Estimates for ideal, clean interfaces

Compound, Method, Remark, W_sep [J m-2]
LaPt2(100) grown on NiSb2(010), surrogate r2SCAN+rVV10, -, 2.3
ZrC(100) grown on NaInSe2(11-20), surrogate r2SCAN+rVV10, this method failed a lab check: work of separation, 0.7